Surrogate-model predictions

| crystal | method | interface separation energy [J/m2] |
|---|---|---|
| I-42d AgGaSe2(101) on I-4 ZnIn2Te4(100) | ML-estimated r²SCAN+rVV10 | 0.5 |
| SrCaGe(001)/Pr2O2S(01-11) | ML-estimated r²SCAN+rVV10 | 0.7 |